Estimated by a model fitted to DFT

Im-3m W(110) on Aea2 Si2CN4(100) by estimated r²SCAN+rVV10 (remark: this method failed a lab check: work of separation) -> work of separation 2.26 J/m2
SrMg2Sb2 (0001) deposited on InP (110) by estimated r²SCAN+rVV10 -> work of separation 0.81 J/m2
ErSb (100) deposited on Pd2B (010) by estimated r²SCAN+rVV10 -> work of separation 1.89 J/m2
Pd4Se (110) deposited on Ba3In2O6 (001) by estimated r²SCAN+rVV10 (remark: this method failed a lab check: work of separation) -> work of separation 1.46 J/m2
Pd (001)/Sr-terminated SrZrO3 (101) by estimated r²SCAN+rVV10 (remark: this method failed a lab check: a work of adhesion's change between two substrates) -> work of separation 1.27 J/m2
Gd2BiO2 (101) deposited on MnAs (10-10) by estimated r²SCAN+rVV10 -> work of separation 1.22 J/m2
NbRu (101) deposited on V6Si5 (011) by estimated r²SCAN+rVV10 -> work of separation 4.12 J/m2
ZrMo2O8 (20-1) deposited on hexagonal BN (0001) by estimated r²SCAN+rVV10 -> work of separation 0.26 J/m2
PrB6 (111) deposited on LaPd3 (111) by estimated r²SCAN+rVV10 -> work of separation 2.7 J/m2
P21/c Pd7Se2(001) on Pm-3m NdHg(110) by estimated r²SCAN+rVV10 -> work of separation 3.03 J/m2
R-3m KDyS2(10-14) on R-3m RbTbS2(10-14) by estimated r²SCAN+rVV10 -> work of separation 1.01 J/m2
I-4 Cu2ZnGeTe4(001) on P4/nmm AgLaOS(001) by estimated r²SCAN+rVV10 -> work of separation 1.37 J/m2
YbIn (111) deposited on HoMg (100) by estimated r²SCAN+rVV10 -> work of separation 2.22 J/m2
Nb3S4 (10-10) deposited on ThTe (110) by estimated r²SCAN+rVV10 -> work of separation 1.64 J/m2
VNi3 (001) deposited on PdCoO2 (0001) by estimated r²SCAN+rVV10 -> work of separation 6.11 J/m2
TaP (001) deposited on ZrRh3 (100) by estimated r²SCAN+rVV10 -> work of separation 5.59 J/m2
YGe3 (010) deposited on TeO3 (01-12) by estimated r²SCAN+rVV10 (remark: this method failed a lab check: work of separation) -> work of separation 5.27 J/m2
Sn (100)/MgWO4 (−111) by estimated r²SCAN+rVV10 (remark: this method failed a lab check: a work of adhesion's change between two substrates) -> work of separation 0.37 J/m2
NbSi2 (10-11) deposited on Rb2PtS2 (011) by estimated r²SCAN+rVV10 (remark: this method failed a lab check: work of separation) -> work of separation 0.6 J/m2
PdCu3 (111) deposited on Sb (0001) by estimated r²SCAN+rVV10 -> work of separation 1.48 J/m2
KO (010) deposited on Na4OI2 (001) by estimated r²SCAN+rVV10 -> work of separation 0.37 J/m2
SnSe (100) [Pnma] deposited on Sc2S3 (001) by estimated r²SCAN+rVV10 -> work of separation 0.49 J/m2
Pb (100) deposited on YGe3 (010) by estimated r²SCAN+rVV10 -> work of separation 1.49 J/m2
PrH2 (111) deposited on Ta2Si (211) by estimated r²SCAN+rVV10 -> work of separation 2.27 J/m2